nitrogen in rhodium at 550 K
functional: ML-r²SCAN
free energy of grain boundary segregation: -0.91 eV

Li in Al at 900 K
functional: ML-r²SCAN
free energy of grain boundary segregation: -0.20 eV

silicon in nickel at 650 K
functional: ML-r²SCAN
free energy of grain boundary segregation: -0.40 eV

sodium in silver at 450 K
functional: ML-r²SCAN
free energy of grain boundary segregation: -0.28 eV

platinum in titanium at 550 K
functional: ML-r²SCAN
free energy of grain boundary segregation: -0.43 eV

scandium in copper at 450 K
functional: ML-r²SCAN
free energy of grain boundary segregation: -0.86 eV

bromine in aluminum at 700 K
functional: ML-r²SCAN
free energy of grain boundary segregation: -1.61 eV

Al in Ru at 750 K
functional: ML-r²SCAN
free energy of grain boundary segregation: -0.36 eV

Nb solute in hcp Co at 800 K
functional: ML-r²SCAN
free energy of grain boundary segregation: -0.48 eV

thallium in titanium at 400 K
functional: ML-r²SCAN
free energy of grain boundary segregation: -0.35 eV

technetium in tungsten at 600 K
functional: ML-r²SCAN
free energy of grain boundary segregation: -0.63 eV

strontium in nickel at 550 K
functional: ML-r²SCAN
free energy of grain boundary segregation: -2.20 eV

Sn in Co at 450 K
functional: ML-r²SCAN
free energy of grain boundary segregation: -0.65 eV

manganese in aluminum at 650 K
functional: ML-r²SCAN
free energy of grain boundary segregation: -0.09 eV

mercury in gold at 750 K
functional: ML-r²SCAN
free energy of grain boundary segregation: -0.26 eV

Te in Al at 500 K
functional: ML-r²SCAN
free energy of grain boundary segregation: -1.09 eV